Learned estimates of DFT results (not first-principles results):

cubic NdSe(100) on top of tetragonal Cu2ZnSnSe4(001) / ML-r2SCAN+rVV10 (remark: this method failed a lab check) / work of separation 1.7 J/m^2
tetragonal NbP(001) on top of rhombohedral SrNiF6(10-10) / ML-r2SCAN+rVV10 (remark: this method failed a lab check) / work of separation 4.9 J/m^2
γ-Bi2MoO6(120) on top of rhombohedral KTbS2(10-14), fit 3 / ML-r2SCAN+rVV10 (remark: this method failed a lab check) / work of separation 0.7 J/m^2
tetragonal Hf2Si(211) on top of rhombohedral NaLuS2(0001), fit 4 / ML-r2SCAN+rVV10 (remark: this method failed a lab check) / work of separation 0.5 J/m^2
orthorhombic FeAl3Si2(001) on top of β-BaCu4S3(010), fit 2 / ML-r2SCAN+rVV10 (remark: this method failed a lab check) / work of separation 1.4 J/m^2
P4/mmm TiAl(101) on Fm-3m MgS(100) / ML-r2SCAN+rVV10 (remark: this method failed a lab check) / work of separation 1.0 J/m^2
scheelite CaWO4(101) on top of cubic BaZrO3(100) / ML-r2SCAN+rVV10 (remark: this method failed a lab check) / work of separation 1.2 J/m^2
rhombohedral RbLuO2(10-14) on top of C15 HfMo2(111) / ML-r2SCAN+rVV10 (remark: this method failed a lab check) / work of separation 1.9 J/m^2